# Predictions of a model fitted to DFT for materials that may not exist (not simulated directly)

We ran ML-r²SCAN on LaYV2O8 (I-4m2) and found that its energy separation to the next conduction band of the same spin is 0.32 eV.

We ran ML-r²SCAN on Cs₃LaNp₂O₉ (P3̄m1, No. 164) and found that its energy separation to the next conduction band of the same spin is 0.01 eV.